the SrY₄Al₅(101) surface [P4/mmm, No. 123] was studied in ML-DFT (r2SCAN), where its adsorption energy of NH₃ calculated with the r²SCAN functional equals -1.01 eV. The neutral point defect Vac_Cd in La₂CdIn₅ [P4/mmm, No. 123] (Cd-rich regime) was studied in ML-DFT (r2SCAN), where its ΔEf equals 0.93 eV. the Mg₃CaO₄(201) surface [Cmmm, No. 65] was studied in ML-DFT (r2SCAN), where its E_vac − E_VBM equals 4.75 eV. Hf-site vanadium in HfO₂ [Pnma, No. 62] was studied in an ML model of the study of a defect (r2SCAN, against HSE06's band edges) (remark: further charges may be stable), where its defect formation energy E_f (EF at midgap, most favorable chemical potentials) equals 1.72 eV. Within ML-r2SCAN+rVV10, HgGa₄As₄Te [P31m, No. 157] is found to have a mh* of 0.43 m0. Within ML-HSE06 + SOC, the Si₀.₀₆₂₅Ge₀.₉₃₇₅–In₀.₃₇₅Al₀.₆₂₅As₀.₅P₀.₅ heterointerface grown on GaAs(110) (remark: this method failed a lab check) is found to have a CBM of In₀.₃₇₅Al₀.₆₂₅As₀.₅P₀.₅ relative to Si₀.₀₆₂₅Ge₀.₉₃₇₅ of 0.10 eV. YH₂(110)/Li₂AgSb(110) was studied in ML-r2SCAN+rVV10 with HSE06 band edges (remark: this method failed a lab check), where its n-type SBH equals 0.67 eV. amorphous Mo–Sr (57 at.% Mo and 43 at.% Sr, mass density 2.343 g cm⁻³) was studied in ML-r2SCAN+rVV10 (remark: a learned potential made the glass), where its elastic modulus (E) equals 40.2 GPa. Within ML-r2SCAN+rVV10, P63/mmc Dy(0001) on Pm-3m ScF3(110) (remark: this method failed a lab check) is found to have an ideal work of separation (W_sep) of 1.50 J m-2. LaGa₃O₆ [Cmc2₁, No. 36] was studied in ML-hybrid DFT (HSE06), where its clamped-ion dielectric permittivity ε(∞) equals 3.54. the TlRuI₃(010) surface [Pnma, No. 62] (from the bulk band edges) was studied in ML-hybrid DFT (HSE06), where its E_vac − E_VBM equals 5.23 eV. β-Al1.25Ga0.75O3/β-Al1.5Ga0.5O3 on β-Ga2O3(010) was studied in an ML model of a dielectric-dependent hybrid + SOC (remark: this method failed a lab check), where its VBM of β-Al₁.₂₅Ga₀.₇₅O₃ relative to β-Al₁.₅Ga₀.₅O₃ equals 0.07 eV. Within ML-r2SCAN+rVV10, La4GaPS2 [P2/m] is found to have a predicted bandgap energy of 0.00 eV. Within ML-DFT (r2SCAN), the neutral point defect Vac_W in Sc₄W₇ [P2₁/c, No. 14] (W-rich regime) is found to have a ΔEf of 2.71 eV. Hf5Sn3 on O-terminated diamond(110) was studied in ML-r2SCAN with HSE06 band edges (remark: this method failed a lab check), where its n-type SBH equals 3.07 eV. the ScCo/InP(001) interface was studied in ML-r2SCAN with HSE06 band edges (remark: this method failed a lab check), where its n-type SBH equals 0.12 eV. Within ML-r2SCAN+rVV10, Ba₂CaAl₂CdAs₄ [Pca2₁, No. 29] is found to have a κL (avg., isotopically pure, 300 K, r2SCAN-BTE) of 1.92 W/m·K. the AgInS₂(112̄0) surface [R3m, No. 160] (from the bulk band edges) was studied in ML-DFT (r2SCAN), where its E_vac − E_VBM equals 5.77 eV. BGaP₂S₈ [P222, No. 16] was studied in ML-r2SCAN and r2SCAN+rVV10, where its static dielectric constant κ equals 4.98. the β-Ga₂O₃–β-AlGaO₃ heterointerface grown on β-Al₁.₂₅Ga₀.₇₅O₃(001) was studied in an ML model of a dielectric-dependent hybrid + SOC (remark: this method failed a lab check), where its CBM of β-AlGaO₃ relative to β-Ga₂O₃ equals 1.03 eV. Within ML-DFT (r2SCAN), FeNi3Pd2 [C2/m] is found to have a K0 of 192 GPa. The point defect Vac_S in Ra₃Mg₄Ga₄Se₃S₁₀ [P3̄m1, No. 164] was studied in ML-r2SCAN+rVV10 with HSE06 band edges (remark: further charges may be stable), where its (+1/0) CTL above the VBM equals 1.18 eV. Pnma InSbS3(001) on P63/mmc GaSe(0001) was studied in ML-r2SCAN+rVV10 with HSE06 band edges, where its VBM of InSbS₃ relative to GaSe equals -1.02 eV. H₄FeO₄ [P1̄, No. 2] was studied in ML-DFT (r2SCAN), where its electron effective mass m* equals 17.0 m0. Within ML-r2SCAN+rVV10 with HSE06 band edges, BaO-ended BaTiO₃(001) (cubic perovskite structure) covered by Ba(110) is found to have an n-type SBH of 0.02 eV. Within ML-DFT (r2SCAN), Ru₆BAs₂ [P6̄2m, No. 189] is found to have a K0 of 265 GPa. the Ba₆Au₂As(010) surface [Pnnm, No. 58] was studied in ML-r2SCAN+rVV10, where its WF equals 2.40 eV. Hf₅Te₄(100)/BaO₂H₂(101̄) was studied in ML-r2SCAN+rVV10 with HSE06 band edges (remark: this method failed a lab check), where its n-type SBH equals 2.16 eV. the CaAg₆Ge₂(001) surface [P4/mmm, No. 123] was studied in ML-r2SCAN+rVV10, where its WF equals 3.19 eV. Within an ML model of the study of a defect (r2SCAN+rVV10, against HSE06's band edges), the point defect Sb_Te in SnGe₇Te₈ [R3m, No. 160] (remark: further charges may be stable) is found to have a defect formation energy E_f (EF at midgap, most favorable chemical potentials) of 0.21 eV. Within ML-DFT (r2SCAN), the W₃GaSi₅(201̄) surface [C2, No. 5] is found to have a WF of 4.54 eV. The Pt–Ce antisite pair in Ce₄Cu₄Si₃Ge₈Pt [Cmme, No. 67] (charge: 0) was studied in ML-DFT (r2SCAN), where its swap energy ΔE_swap for two nearby atoms equals 3.07 eV.